Estimates for ideal, clean interfaces

ML-r2SCAN+rVV10 run on P-62m Pt2Ge(10-11) on P63mc ZnO(10-10) (remark: this method failed a lab check: work of separation) finished: interface separation energy = 1.71 J/m2
ML-r2SCAN+rVV10 run on CaO2(001) covered by ZrGe2(001) (remark: this method failed a lab check: work of separation) finished: interface separation energy = 3.26 J/m2
ML-r2SCAN+rVV10 run on P-31m CaSb2O6(10-12) on R-3m NaN3(01-12) finished: interface separation energy = 0.71 J/m2
ML-r2SCAN+rVV10 run on MoC(10−10)/Pt3Sn(111) interface (remark: this method has passed no lab check, and failed one on pairs that react) finished: work of interfacial separation per unit area = 3.19 J/m2
ML-r2SCAN+rVV10 run on In2O3(110) covered by tetragonal ZrO2(100) finished: interface separation energy = 2.91 J/m2
ML-r2SCAN+rVV10 run on ZrTe(10-10) covered by W2C(111) finished: interface separation energy = 1.73 J/m2
ML-r2SCAN+rVV10 run on CsF(100) covered by WS2(0001) finished: interface separation energy = 0.27 J/m2
ML-r2SCAN+rVV10 run on ε-GaSe(0001) covered by LuN(100) finished: interface separation energy = 0.62 J/m2
ML-r2SCAN+rVV10 run on Ba3P2O8(0001) covered by LaCd(111) (remark: this method failed a lab check: work of separation) finished: interface separation energy = 0.98 J/m2
ML-r2SCAN+rVV10 run on HfPdSn(110) covered by CoSb3(110) finished: interface separation energy = 2.63 J/m2
ML-r2SCAN+rVV10 run on Pt(110) covered by HoTe(100) finished: interface separation energy = 3.22 J/m2
ML-r2SCAN+rVV10 run on P63/mmc V2AlC(10-10) on Cmcm ZrSi(111) finished: interface separation energy = 2 J/m2
ML-r2SCAN+rVV10 run on LaInO3(100)/Rh(001) interface (remark: this method failed a lab check: a work of adhesion's change between two substrates) finished: work of interfacial separation per unit area = 2.12 J/m2
ML-r2SCAN+rVV10 run on La(001) on N-ended TaN(10−12) (tungsten carbide structure) (remark: this method has passed no lab check, and failed one on pairs that react) finished: work of interfacial separation per unit area = 3.27 J/m2
ML-r2SCAN+rVV10 run on VB(111) covered by ZrH2(112) finished: interface separation energy = 3.14 J/m2
ML-r2SCAN+rVV10 run on ZnSiAs2(100) covered by LaPb3(100) (remark: this method failed a lab check: work of separation) finished: interface separation energy = 1.03 J/m2
ML-r2SCAN+rVV10 run on Cmcm ScGe(111) on Pnma NiSi(001) finished: interface separation energy = 2.58 J/m2
ML-r2SCAN+rVV10 run on Nb5N6(0001) covered by VIr3(111) finished: interface separation energy = 3.07 J/m2
ML-r2SCAN+rVV10 run on PbZrO3(001) covered by MgAg(100) (remark: this method failed a lab check: work of separation) finished: interface separation energy = 1.13 J/m2
ML-r2SCAN+rVV10 run on hexagonal CdSe(11-20) covered by LaGa2(0001) (remark: this method failed a lab check: work of separation) finished: interface separation energy = 1.83 J/m2
ML-r2SCAN+rVV10 run on Ca(110) covered by Ni3C(01-12) finished: interface separation energy = 2.85 J/m2
ML-r2SCAN+rVV10 run on P213 CoSi(100) on R3m RbIO3(11-20) (remark: this method failed a lab check: work of separation) finished: interface separation energy = 1.84 J/m2
ML-r2SCAN+rVV10 run on ZrSiSe(001) covered by W5Si3(110) finished: interface separation energy = 1.11 J/m2
ML-r2SCAN+rVV10 run on R-3m Y2C(10-14) on Cmcm ScGe2(001) finished: interface separation energy = 2.01 J/m2
ML-r2SCAN+rVV10 run on RuSb2(110) covered by PtSe2(0001) (remark: this method failed a lab check: work of separation) finished: interface separation energy = 0.43 J/m2
ML-r2SCAN+rVV10 run on SrMoO3(110)/Li(110) interface (remark: this method has passed no lab check, and failed one on pairs that react) finished: work of interfacial separation per unit area = 1.61 J/m2
ML-r2SCAN+rVV10 run on Pb2O3(10-2) covered by IrSi(011) (remark: this method failed a lab check: work of separation) finished: interface separation energy = 2.37 J/m2
ML-r2SCAN+rVV10 run on CsCl(110) covered by SrHg(100) (remark: this method failed a lab check: work of separation) finished: interface separation energy = 0.34 J/m2
ML-r2SCAN+rVV10 run on Pm-3m MgAu(110) on I-42d ZnSnP2(110) (remark: this method failed a lab check: work of separation) finished: interface separation energy = 1.4 J/m2
ML-r2SCAN+rVV10 run on ZnF2(110) covered by hexagonal CdSe(10-10) finished: interface separation energy = 0.4 J/m2
ML-r2SCAN+rVV10 run on Fm-3m Co2MnGa(110) on I41/amd YSi2(101) finished: interface separation energy = 3.04 J/m2
ML-r2SCAN+rVV10 run on ZrRu(110) covered by Zr5Si3(10-10) finished: interface separation energy = 4.35 J/m2